Estimates, from a fitted model

# ML-estimated refractive index; ML-estimated fundamental band gap [electron volts]
Cl9Cr2I3 = 2.26, 1.51
Sb0.37Ta0.63LaO4 = 2.07, 4.03
Ni3O16Pt2Se3 = 2.05, 2.65
zinc copper oxide Zn0.85Cu0.15O = 2.04, 2.82
calcium iron hafnium oxide Ca3Fe2Hf3O12 = 2.07, 2.44
Cu1.68Hg0.1Se = 2.99, 1.00
Cs2H4I4NiO2 = 1.83, 2.71
Ge2InKO6 (C2/c, no. 15) = 1.75, 4.19
aluminum tungsten oxide Al2W2O7 = 2.39, 1.46
Tl3AsSe2.8S0.2 = 3.33, 1.32
F2 = 1.41, 6.13
Na6Se2ClO8F = 1.48, 5.19
Ca0.38Sr0.31Ni0.062Ba0.248F2 = 1.44, 6.78
Ba3S14SbSi2Y3 = 2.35, 2.79
AsCs6IS5 = 1.89, 2.59
BaH12O14S2Tl2 = 1.61, 4.95
lead titanium tin oxide PbTi0.23Sn0.77O3 = 2.46, 3.43
Cs2Mg5O27S3Se6 = 1.68, 5.37
Zn0.1972Cd0.7888Sb0.259Te0.755 = 2.98, 1.17
As4Sb2Sr = 4.14, 0.78
Ba6Ho2Ti4S17 = 2.80, 0.96
Br3Cl3K3Pr = 1.65, 5.32
sodium platinum fluoride Na2PtF6 = 1.50, 3.20
BrCdF = 1.85, 4.72
Cl3InMn (P6_3/mmc, no. 194) = 1.95, 3.77
strontium molybdenum sulfide SrMoS4 = 2.56, 2.06
Pb0.552Cd0.2594Zn0.0137Sr0.175F2 = 1.68, 5.49
NaBr0.92Sb0.08 = 1.70, 4.45
B3LiS5 = 2.19, 3.44
cadmium hydride CdH2 = 2.13, 3.41
H4MgO10Sb2Zn2 = 1.82, 3.88
F6H8N2Sn (Fm-3m, no. 225) = 1.45, 6.85